Machine-learning estimates, not calculations

a CuRhO2(10-14)/BaSnO3(100) stack was studied in ML-predicted r2SCAN+rVV10, where its work of separation (WoS) equals 0.93 J/m^2.
Within ML-predicted r2SCAN+rVV10, a Ti3Al(0001)/Cr3Si(111) stack is found to have a work of separation (WoS) of 4.75 J/m^2.
Within ML-predicted r2SCAN+rVV10, a NdTe(100)/Cu3Au(111) stack is found to have a work of separation (WoS) of 1.52 J/m^2.
Within ML-predicted r2SCAN+rVV10, a MgAu(111)/Cd(10-10) stack is found to have a work of separation (WoS) of 1.65 J/m^2.
Within ML-predicted r2SCAN+rVV10, a CaCN2(01-12)/PbS(110) stack is found to have a work of separation (WoS) of 0.44 J/m^2.
a HfRu(100)/Sc5Si3(0001) stack was studied in ML-predicted r2SCAN+rVV10, where its work of separation (WoS) equals 3.98 J/m^2.
Within ML-predicted r2SCAN+rVV10, a CrB(010)/ZrTe(11-20) stack is found to have a work of separation (WoS) of 2.66 J/m^2.
Within ML-predicted r2SCAN+rVV10, a LaPt2(111)/BaBr2(001) stack (remark: this method failed a lab check: work of separation) is found to have a work of separation (WoS) of 0.81 J/m^2.
Within ML-predicted r2SCAN+rVV10, a Li2S(111)/Ba3Nb2O8(0001) stack is found to have a work of separation (WoS) of 0.67 J/m^2.
an Ag2SO4(011)/LaRhO3(001) stack was studied in ML-predicted r2SCAN+rVV10, where its work of separation (WoS) equals 1.35 J/m^2.
Within ML-predicted r2SCAN+rVV10, a Ho(10-10)/LiCl(100) stack (remark: this method failed a lab check: work of separation) is found to have a work of separation (WoS) of 0.48 J/m^2.
Fm-3m PtSn2(110) on P63/mmc AlTi4N3(0001) was studied in ML-predicted r2SCAN+rVV10, where its work of separation (WoS) equals 3.29 J/m^2.